Crystal	Space group	Theory	Hydrostatic bulk modulus [GPa]
Mg2PtSi3	Fmmm	ML-DFT-r2SCAN	96
IrTeRhAl	F-43m	ML-DFT-r2SCAN	162
TmCuIn	P-62m	ML-DFT-r2SCAN	89
La2Y2ZrFe	C2/m	ML-DFT-r2SCAN	36
Ni3Ag4Te2W2O19	Pbcn	ML-r2SCAN+U	96
Cu7Ni	P1	ML-DFT-r2SCAN	172
Mn2AgIn3	P4/mmm	ML-DFT-r2SCAN	68
NiRhPt	P-62m	ML-DFT-r2SCAN	239
Sr2Pd2Au	Immm	ML-DFT-r2SCAN	63
Ta2NbCr	P4/nbm	ML-DFT-r2SCAN	197
LaRu2As2	I4/mmm	ML-DFT-r2SCAN	101
LiCaMg2Cd7Ge	R3	ML-DFT-r2SCAN	48